Estimated by a model fitted to DFT

## cubic BN, first-neighbour pair formed by an interstitial F atom and substitutional Ti on the B site
ML-HSE06 results
binding energy of the +2 complex: 0.27 eV

## zinc-blende SiGe, Bi replacing a Ge atom next to P at a Si site, an ordered alloy
ML-HSE06 results
charge-conserving binding energy for Bi_Ge(+1) + P_Si(+1) + 2 e⁻ → Bi_Ge–P_Si(0): 0.5 eV

## beta-Si3N4, Nb_Si-Si_i pair
ML-HSE06 results
reaction energy gain for Nb_Si(0) + Si_i(0) → Nb_Si–Si_i(0): 2.09 eV

## anatase TiO2, complex of substitutional Hf on the Ti sublattice and Mg in place of one Ti atom
ML-estimated HSE06 results
binding energy (Fermi level at mid-gap): -0.02 eV

## GaSb-I, one Cr atom in an interstitial position with one Cr atom in an interstitial position as its nearest neighbour
ML-predicted HSE06 results
binding energy with the Fermi level at mid-gap: 0.56 eV

## c-silicon, pair made of a native Si interstitial and interstitial vanadium
ML-predicted DFT-HSE06 results
complex binding energy for (Si_i-vanadium_i)′ formed from Si_i′ + vanadium_i^× (> 0 is attractive): 2.45 eV

## cubic GaAs, single Sb atom replacing Ga and an extra Cu atom between lattice sites on neighbouring sites
ML-predicted HSE06 results
complex binding energy, Sb_Ga(+2) + Cu_i(-1) → Sb_Ga–Cu_i(+1): 0.91 eV

## litharge-type SnO, H interstitial directly beside Re on the Sn sublattice
surrogate HSE06 results
binding energy (positive if they attract) (Fermi level at mid-gap): -0.06 eV

## α-Al2O3, Mn on Al's site next to interstitial K
ML-HSE06 results
stabilization energy of the pair in Mn_Al(-1) + K_i(+1) → Mn_Al–K_i(0): 0.76 eV

## zinc-blende ZnS (F-43m), complex of substitutional Cl on the S sublattice and a Mo atom occupying a Zn site
surrogate HSE06 results
neutral-state association energy: 1.19 eV

## wurtzite GaN, La_Ga substitution beside Fe substituting for Ga
ML-estimated HSE06 results
binding energy for all-neutral constituents: 0.13 eV

## wurtzite ZnO, one Nb atom in place of a host Zn atom next to B substituting for Zn
ML-HSE06 results
binding energy (positive if they attract) (B_Zn(+1) + Nb_Zn(+1) → B_Zn–Nb_Zn(+2)): -0.18 eV

## w-AlN, P on the N sublattice directly beside substitutional Ga on the Al site
surrogate HSE06 results
binding energy (positive if they attract) (between neutral defects): 0.18 eV

## wurtzite BeO (P63mc), nearest-neighbor pair of a hydrogen interstitial and phosphorus on the oxygen site
estimated HSE06 results
binding energy of the 0 complex: 3.26 eV

## monoclinic HfO2, W substituting for Hf paired with an extra, interstitial Cu atom
estimated HSE06 results
pair binding energy (W_Hf(-1) + Cu_i(-1) + e⁻ → W_Hf–Cu_i(-3)): 1.01 eV

## β-Ga2O3, Lu at a site normally held by Ga paired with Mg substituting for Ga at nearest-neighbour distance
surrogate HSE06 results
binding energy for Lu_Ga(0) + Mg_Ga(-1) → Lu_Ga–Mg_Ga(-1): 0.04 eV

## 3C-SiC, F_C substitution beside a Cl_C substitution
estimated HSE06 results
neutral binding energy: 1.07 eV

## rutile GeO2, complex of a silicon atom occupying a germanium site and a tellurium atom occupying an oxygen site
surrogate HSE06 results
stabilization energy of the pair in Si_Ge(0) + Te_O(+4) → Si_Ge–Te_O(+4): 0.48 eV

## bulk 2H-MoS2, substitutional Mg on the Mo site in the first coordination shell of substitutional Si on the Mo site
ML-estimated HSE06 results
binding energy when E_F lies at mid-gap: 0.44 eV

## Cu2O (Pn-3m), Ge_Cu-Si_Cu complex
surrogate HSE06 results
association energy for Ge_Cu(0) + Si_Cu(0) → Ge_Cu–Si_Cu(0): 0.61 eV

## α-quartz SiO2, V_Si defect next to the Sc-on-Si substitution
ML-HSE06 results
binding energy for E_F pinned at the conduction band's bottom: -1.42 eV

## diamond-cubic Ge (Fd-3m), single Zn atom replacing Ge next to a vacant Ge site
ML-HSE06 results
binding energy of the -1 complex: 1.28 eV

## 2H-WSe2 (P63/mmc), nearest-neighbor pair of P on the Se site and Mg on the W site
estimated HSE06 results
binding energy (positive if they attract) (Fermi level at the valence band's top): 0.82 eV

## monoclinic ZrO2 (P21/c), extra C atom between lattice sites paired with the Cu interstitial at nearest-neighbour distance
ML-estimated HSE06 results
stabilization energy of the pair in C_i(+1) + Cu_i(+1) → C_i–Cu_i(+2): 0.35 eV

## MgO (Fm-3m), first-neighbour pair formed by Y on the Mg sublattice and one La atom in place of a host Mg atom
ML-HSE06 results
binding energy of the complex formed via La_Mg(+1) + Y_Mg(0) → La_Mg–Y_Mg(+1): 0.15 eV

## Hf0.5Zr0.5O2 in hafnia's polar orthorhombic form, with Hf and Zr in alternate (001) planes, Al_Zr-Be_i complex
ML-predicted HSE06 results
binding energy of the complex formed via Al_Zr(0) + Be_i(+2) → Al_Zr–Be_i(+2): 0.71 eV

## bixbyite Y2O3, As_Y-Ge_Y complex
estimated HSE06 results
binding energy (positive if they attract) (As_Y(-2) + Ge_Y(-1) → As_Y–Ge_Y(-3)): 0.55 eV

## zinc-blende InP (F-43m), H at an interstitial site with the Ga-on-P substitution as its nearest neighbour
ML-predicted HSE06 results
pair binding energy (Ga_P(+1) + H_i(+1) → Ga_P–H_i(+2)): 0.38 eV

## CuAu-type InGaAs2, one Mg atom in place of a host Ga atom in the first coordination shell of the Al_Ga substitutional defect, an ordered alloy
estimated HSE06 results
binding energy in the neutral charge state: -0.03 eV

## cubic In2O3, Ti replacing an In atom beside an O atom occupying an In site
ML-estimated HSE06 results
complex binding energy for total charge +1: 0.57 eV

## tetragonal SrTiO3, Sc_Sr-Ta_Sr complex
surrogate HSE06 results
stabilization energy of the pair in Sc_Sr(+1) + Ta_Sr(+2) → Sc_Sr–Ta_Sr(+3): -0.03 eV

## cubic Sc2O3 (Ia-3), Cl substituting for O next to Si replacing an O atom
ML-predicted HSE06 results
reaction energy gain for Cl_O(+1) + Si_O(+6) → Cl_O–Si_O(+7): -0.81 eV